Task: estimate the ML-r2SCAN+rVV10 result for amorphous SiAlCaON (19.4 at.% Si, 12.6 at.% Al, 10.1 at.% Ca, 38.2 at.% O and 19.7 at.% N) (remark: a learned potential made the glass).
Answer: Young's modulus 122 GPa